Formula, Symmetry, Case, Method, Remark, Result
H2 Mn1 O3, C2/c, T/K = 300, ML-r2SCAN+U+rVV10, -, κ_lat without phonon-isotope scattering 23.3 W m-1 K-1
Ga3 Ni1 Ru2, Cmmm, -, ML-DFT-r2SCAN, -, G 100 GPa
GaP(100) covered by WC, -, -, ML-DFT-r2SCAN, -, interfacial energy 2.39 J m-2
Ba1 F6 Ni1 (101̄0) surface, R3̄m, from the bulk band edges, ML-r2SCAN+U, -, valence band maximum below the vacuum level 9.66 eV
Ga1 Ni2 O4, Imma, "neutral Ga vacancy (V_Ga), gallium-rich environment", ML-DFT-r2SCAN, -, defect formation enthalpy ΔHf 6.69 eV
"ZnO(0001)A [P6₃mc] on top of PbS(100) [Fm3̄m], fit 2", -, -, ML-r2SCAN+rVV10, this method failed a lab check, separation work 1.30 J m-2
melt-quenched amorphous Se₀.₇₇Ge₀.₂₃, -, -, ML-r2SCAN+rVV10, a learned potential made the glass, formation energy E_f -0.12 eV atom⁻¹
F1 Hg1 Li1 O1, Pmma, -, ML-r2SCAN+rVV10, -, valence-band hole effective mass 1.65 m0
I41/amd Sn(110) on Fm-3m Cu(100), -, -, ML-r2SCAN+rVV10, this method failed a lab check, separation work 2.22 J m-2
Au1 Ge3 Pd4 Y2, P4̄m2, "neutral Pd vacancy (V_Pd), palladium-rich environment", ML-DFT-r2SCAN, -, defect formation enthalpy ΔHf 1.09 eV
In0.1875Ga0.8125N/Mg0.125Zn0.875O on ZnO(0001), -, -, ML-HSE06+SOC, this method failed a lab check, VBM of In₀.₁₈₇₅Ga₀.₈₁₂₅N relative to Mg₀.₁₂₅Zn₀.₈₇₅O 0.21 eV
Ba2 Cd1 Se3, Cc, -, "an ML model of a calculation of effective masses (r2SCAN on HSE06's structure, without spin-orbit coupling)", -, avg. mh* 1.26 m0